{"formula": "amorphous Ge12Sb3Se85", "xc": "ML-r2SCAN+rVV10", "remark": "a learned potential made the glass", "Young's modulus [GPa]": 12.6}